# Properties predicted by machine learning (not first-principles results)

Crystal  Symmetry  System  Method  Result
TlGdSe2  R-3m  neutral Tl vacancy, Tl-rich  ML-r²SCAN+rVV10  unrelaxed formation energy 1.28 eV
K₂Zn₄Se₂Si₄O₁₅  P1, #1  -  ML-r²SCAN+U  vibrational free energy (600 K) -47 meV/atom
CaLi₂O₄  R3m, #160  -  ML-r²SCAN+U shifted to the HSE06 gap  direct absorption at 589 nm 0.0 per μm
K₃Rb₂TlBr₆  C2/m, #12  -  ML-r²SCAN+rVV10 shifted to the HSE06 gap  estimated onset above band gap 0.073 eV